Estimated by a model fitted to DFT

ML-predicted r²SCAN+rVV10 run on cubic cobalt monosilicide (110)/orthorhombic Hf3AlN(001) junction finished: W_sep = 3.3 J m-2
ML-predicted r²SCAN+rVV10 run on cubic iron(111)/cubic BaNbO3(110) junction finished: W_sep = 2 J m-2
ML-predicted r²SCAN+rVV10 run on tetragonal molybdenum dioxide (001)/cubic scandium oxide (100) junction (remark: this method failed a lab check: work of separation) finished: W_sep = 1.9 J m-2
ML-predicted r²SCAN+rVV10 run on rhombohedral PtCoO2(0001)/cubic TiIr3(111) junction finished: W_sep = 6.4 J m-2
ML-predicted r²SCAN+rVV10 run on hexagonal scandium diboride (11-20)/cubic calcium(111) junction finished: W_sep = 2.1 J m-2
ML-predicted r²SCAN+rVV10 run on trigonal magnesium antimonide (10-11)/trigonal CaZn2P2(0001) junction finished: W_sep = 0.7 J m-2
ML-predicted r²SCAN+rVV10 run on Fd-3m LaRh2(100) on Fdd2 Sr3As4(110) (remark: this method failed a lab check: work of separation) finished: W_sep = 1.9 J m-2
ML-predicted r²SCAN+rVV10 run on hexagonal SrCuAs(10-10)/cubic indium arsenide (100) junction finished: W_sep = 1.2 J m-2
ML-predicted r²SCAN+rVV10 run on cubic MgPd(111)/cubic YbHg(111) junction finished: W_sep = 2.4 J m-2
ML-predicted r²SCAN+rVV10 run on hexagonal vanadium diboride (10-12)/monoclinic magnesium metagermanate (110) junction (remark: this method failed a lab check: work of separation) finished: W_sep = 1.5 J m-2
ML-predicted r²SCAN+rVV10 run on cubic copper vanadium selenide (110)/tetragonal copper gallium diselenide (110) junction finished: W_sep = 0.7 J m-2
ML-predicted r²SCAN+rVV10 run on trigonal CaMg2Bi2(0001)/orthorhombic SrSi6N8(010) junction finished: W_sep = 1.2 J m-2
ML-predicted r²SCAN+rVV10 run on hexagonal PtSb(10-10)/cubic sodium selenide (111) junction (remark: this method failed a lab check: work of separation) finished: W_sep = 0.4 J m-2
ML-predicted r²SCAN+rVV10 run on Fddd TiSi2(010) on R-3m RbLaS2(0001) (remark: this method failed a lab check: work of separation) finished: W_sep = 0.3 J m-2
ML-predicted r²SCAN+rVV10 run on tetragonal dimolybdenum nitride (100)/hexagonal ruthenium(10-10) junction finished: W_sep = 4.5 J m-2
ML-predicted r²SCAN+rVV10 run on cubic rhodium(100)/cubic PrMg(110) junction finished: W_sep = 4.2 J m-2